Machine-learning estimates, not calculations

| formula | functional | remark | ideal work of separation [J m-2] |
|---|---|---|---|
| film of tetragonal V3B2(100) on cubic RbGeI3(110) | ML-r²SCAN+rVV10 | this method failed a lab check: work of separation | 1.88 |
| film of orthorhombic Cu3Al(100) on cubic Li(100) | ML-r²SCAN+rVV10 | - | 1.76 |